# ML estimates for real and hypothetical materials (not first-principles results)

Q: What does ML-r2SCAN+rVV10 give for Bi3TeS3 [P21/m]?
A: The Debye temperature (Θ_D) is 146 K.

Q: What does ML-r2SCAN give for SrB2C2 [P4/mbm]?
A: The Debye temperature (Θ_D) is 754 K.